- triclinic La2 Li1 O6 V1 (No. 2): ML-r2SCAN (remark: without LO-TO splitting) top zone-centre optical mode 890 cm^-1
- ScAl7O12 (Pc): ML-r2SCAN (remark: without LO-TO splitting) top zone-centre optical mode 830 cm^-1
- orthorhombic Ba1 Ca1 Mg1 Sb2 (No. 36): ML-r2SCAN (remark: without LO-TO splitting) top zone-centre optical mode 265 cm^-1
- monoclinic Ba2 Cu1 Nb3 O10 (No. 8): ML-r2SCAN (remark: without LO-TO splitting) top zone-centre optical mode 875 cm^-1
- Bi2FeNb3O12 (Pc): ML-r²SCAN+U (remark: without LO-TO splitting) top zone-centre optical mode 884 cm^-1
- hexagonal TaP₃O₉·3H₂O (No. 174): ML-r2SCAN (remark: without LO-TO splitting) top zone-centre optical mode 3692 cm^-1
- rhombohedral Ba3 Ga1 S6 Sc1 (No. 167): ML-r²SCAN+rVV10 (remark: without LO-TO splitting) top zone-centre optical mode 341 cm^-1
- Ba3TeO6 (R-3): ML-HSEsol (remark: without LO-TO splitting) top zone-centre optical mode 712 cm^-1